Estimates for ideal, clean interfaces

PtIn₂(111) (Fm3̄m) on a Mn₂Au(001) (I4/mmm) substrate by ML-predicted r2SCAN+rVV10 => W_sep 2.21 J/m²
NbO(100) (Pm3̄m) on a Ni₃S₂(101̄1) (R32) substrate by ML-predicted r2SCAN+rVV10 => W_sep 2.87 J/m²
YIr₂(111) (Fd3̄m) on a LiO(0001) (P6₃/mmc) substrate by ML-predicted r2SCAN+rVV10 (remark: this method failed a lab check: work of separation) => W_sep 3.65 J/m²
Ti₃O(0001) (P3̄1c) on a LiPd(0001) (P6̄m2) substrate by ML-predicted r2SCAN+rVV10 => W_sep 4.62 J/m²
I23 Bi12SiO20(110) on R3m BaTiO3(11-20) by ML-predicted r2SCAN+rVV10 => W_sep 0.86 J/m²
Al(001)/IrO₂(100) (rutile structure) by ML-predicted r2SCAN+rVV10 (remark: this method has passed no lab check, and failed one on pairs that react) => W_sep 4.82 J/m²
CuInSe₂(110) (I4̄2d) on a KI(100) (Fm3̄m) substrate by ML-predicted r2SCAN+rVV10 => W_sep 0.25 J/m²
LaMg₃(110) (Fm3̄m) on a HgCdTe₂(100) (P4̄m2) [zincblende (110)] substrate by ML-predicted r2SCAN+rVV10 (remark: this method failed a lab check: work of separation) => W_sep 1.58 J/m²